Estimates from a network trained on simulations for possibly hypothetical materials (not calculations):

triclinic Ce$_3$P$_4$O$_{16}$ (P$\bar{1}$) by ML-r2SCAN+U, with HSE06's ε∞ -> static permittivity 12.7
monoclinic MoTa$_2$K$_3$O$_9$ (C2/m) by ML-r2SCAN+U -> shear modulus 129 GPa
hafnium gallium titanium oxide glass (Hf$_{0.58}$Ga$_{0.32}$Ti$_{0.1}$O$_{1.84}$) by ML-r2SCAN+rVV10 (remark: a learned potential made the glass) -> Young's modulus 135 GPa
amorphous Zr0.6Hf0.4O2 on In2AsP by ML-r2SCAN with hybrid band edges (remark: a learned potential made the glass; this method failed a lab check) -> electron barrier 2.65 eV
K7S4 (Pa-3), F on S's site by ML-DFT-HSE06 (remark: further charges may be stable) -> transition level above valence band (+1/0) 1.68 eV
RhTe$_2$–GaTe monolayer interface by ML-r2SCAN+rVV10 -> unrelaxed work of separation 0.28 J/m²
orthorhombic Bi$_2$O$_2$S(011)/cubic GeTe(100) stack by ML-r2SCAN+rVV10 (remark: this method failed a lab check) -> work of separation 0.49 J/m²
Ni$_3$Ru on Al$_2$O$_3$, with 4.5 O/nm² at the interface by ML-DFT-r2SCAN (remark: a learned potential made the glass) -> unrelaxed work of separation 2.00 J/m²
tetragonal VLaO$_4$ (I4$_1$/a) by ML-DFT-r2SCAN -> electronic permittivity by r2SCAN 4.49
film of Si$_{0.8}$Sm$_{0.2}$O$_{1.9}$ on 4H-SiC by ML-r2SCAN with hybrid band edges (remark: a learned potential made the glass; this method failed a lab check; 4f levels left out) -> electron barrier 2.39 eV
orthorhombic CrZrB$_2$(010) surface (Pnma) by ML-r2SCAN+D4 -> work function 3.80 eV
hexagonal WCaN$_2$ (P6$_3$/mmc) by ML-r2SCAN+rVV10 -> shear modulus 185 GPa
cubic CrSc (Pm$\bar{3}$m) by ML-DFT-r2SCAN -> energy of formation 0.10 eV/atom
rhombohedral Ga$_4$HgAs$_4$Se (R3m), point defect La$_{Hg}$ by ML-DFT-HSE06 (remark: further charges may be stable) -> transition level above valence band (+1/0) 0.96 eV
NdLaO3 (Pnma), (001) surface, from the bulk band edges by ML-DFT-HSE06 (remark: 4f levels left out) -> ionization energy 5.75 eV
trigonal ordered In$_{0.5}$Al$_{0.5}$Te (P3m1), point defect Te$_{Al}$ by ML-r2SCAN+rVV10 with HSE06 band edges (remark: further charges may be stable) -> transition level above valence band (+1/0) 0.16 eV